Crystal  Symmetry  Case  Theory  Result
AgHg2O4  Fd-3m, No. 227  (100) facet  ML-RPBE  ΔE_O (RPBE) 3.1 eV
wolframite-type nickel tungstate  -  (010) facet  ML-r2SCAN  r²SCAN adsorption energy of CO -0.6 eV
Al5Cd8  I-43m, No. 217  (110) facet  ML-r2SCAN  DFT-r2SCAN adsorption energy of atomic hydrogen 0.0 eV
AgIn2AsTe2  Cc, No. 9  (010) facet  an ML model of the study of adsorption in HSE06+D4 (starting from r2SCAN's structures)  adsorption energy E_ads of CO calculated using HSE06 with the D4 dispersion correction -0.3 eV
BiIn(BO3)2  P-1, No. 2  (001) facet  ML-r2SCAN  r²SCAN adsorption energy of NH3 -1.0 eV
HoW2Zn3  Cmcm, No. 63  (010) facet  ML-RPBE  ΔE_ads(CO) at the RPBE level -1.6 eV
CoNb2S6  P-1, No. 2  (100) facet  ML-RPBE  ΔE_O (RPBE) 1.8 eV
GdTa3O9  P21/m, No. 11  (100) facet  an ML model of the study of adsorption in HSE06 (starting from r2SCAN's structures)  hybrid-DFT (HSE06) adsorption energy for *F 1.7 eV
Y6Mg5Ge  Cmmm  (100) surface  ML-RPBE  ΔE_ads(CO) at the RPBE level -2.2 eV
Rb2AgVSe4  Fddd, No. 70  (001) facet  ML-r2SCAN  DFT-r2SCAN adsorption energy of atomic hydrogen 0.6 eV
Ti6V4SiNi3C2  Imm2, No. 44  (101) facet  ML-r2SCAN  DFT-r2SCAN adsorption energy of atomic hydrogen -1.2 eV
Mn4GeSiC2  P-6m2, No. 187  (30-31) facet  an ML model of the study of adsorption in HSE06+D4 (starting from r2SCAN's structures)  adsorption energy E_ads of CO calculated using HSE06 with the D4 dispersion correction -1.5 eV
CoNi8  I4/mmm  (301) surface  ML-RPBE  ΔE_N (RPBE) 0.1 eV
Hf2BN  P63/mmc, No. 194  (20-23) facet  an ML model of the study of adsorption in HSE06 (starting from r2SCAN's structures)  energy of adsorption of CO from the Heyd–Scuseria–Ernzerhof (HSE06) functional -2.6 eV
BaAuSn2As  Cmcm  (132) surface  ML-RPBE  ΔE_N (RPBE) 1.0 eV
Ba6Ag6Pt3Rh2  P-31m, No. 162  (10-11) facet  ML-RPBE  ΔE_H (RPBE) -0.4 eV